Estimates from a network trained on simulations (not simulated directly)

We ran ML-r²SCAN on rhombohedral RhTlGeS$_4$ in R$\bar{3}$ and found that its m$_h$ is 1.38 m0.

When amorphous Hf$_{0.84}$Sr$_{0.11}$La$_{0.05}$O$_{1.865}$ is calculated with ML-r²SCAN (remark: a learned potential made the glass), the dielectric constant κ (static) is 18.3.

We ran an ML model of a dielectric-dependent hybrid+SOC on the interface of Sr$_{0.5}$Pb$_{0.5}$SnO$_3$ with PbHfO$_3$, pseudomorphic on PbHfO$_3$(001) (remark: this method failed a lab check) and found that its conduction band step from Sr$_{0.5}$Pb$_{0.5}$SnO$_3$ to PbHfO$_3$ is 0.69 eV.

We ran ML-r2SCAN with hybrid band edges on Sm$_{0.7}$Hf$_{0.3}$ON$_{0.43}$ in contact with 4H-SiC (remark: a learned potential made the glass; this method failed a lab check; 4f levels left out) and found that its CBO (Sm$_{0.7}$Hf$_{0.3}$O$_1$N$_{0.43}$ relative to 4H-SiC) is -0.14 eV.

We ran ML-r2SCAN+rVV10 with HSE06 band edges on In (101) in contact with rutile-structured GeO$_2$ (100) and found that its n-type barrier height is -0.34 eV.

We ran ML-r2SCAN+rVV10 with HSE06 band edges on substitutional thulium on the cadmium site in tetragonal CdCu$_2$GeTe$_4$ in I$\bar{4}$2m (in the growth regime where the defect forms most readily) (remark: further charges may be stable) and found that its defect formation energy E^f for a mid-gap Fermi level is 1.56 eV.

We ran ML-r2SCAN+rVV10 on the (116) face of tetragonal Co$_2$Nb in I4/mmm and found that its work function is 4.16 eV.

We ran ML-r2SCAN+rVV10 with HSE06 band edges on tetragonal CsAuCl$_3$ (112) on top of cubic CdTe (110) and found that its valence band step from CdTe to CsAuCl$_3$ is -0.87 eV.

When the (211) face of tetragonal Bi$_5$Pr$_6$La$_4$Sb$_9$As$_6$ in P4mm is calculated with ML-r²SCAN, the work function is 3.97 eV.

When DySc14InGa7Mo7Pd in Fm-3m is calculated with ML-r²SCAN, the bulk modulus is 107 GPa.

When amorphous Ge$_{14}$Se$_{86}$ is calculated with ML-r2SCAN+D3 (remark: a learned potential made the glass), the estimated band gap excluding tail states is 1.72 eV.

When the interface between Zr$_5$Si$_3$ and O-terminated diamond (111) is calculated with ML-r²SCAN, the specific interface energy γ$_i$ is -5.47 J m-2.

We ran ML-r2SCAN with HSE06 band edges on substitutional nitrogen on the phosphorus site in rhombohedral Ga$_4$HgP$_4$Se in R3m (in the growth regime where the defect forms most readily) (remark: further charges may be stable) and found that its defect formation energy E^f for a mid-gap Fermi level is 2.17 eV.

We ran ML-r2SCAN with HSE06 band edges on the interface between Lu and c-BN (110) (remark: this method failed a lab check) and found that its n-type barrier height is 3.29 eV.

When the (0001) face of rhombohedral YLaO$_2$ in R$\bar{3}$m is calculated with ML-r2SCAN+rVV10, the work function is 3.17 eV.

We ran ML-r²SCAN on triclinic Gd$_6$Si$_3$Ag$_2$I$_8$ in P$\bar{1}$ and found that its bulk modulus is 20.0 GPa.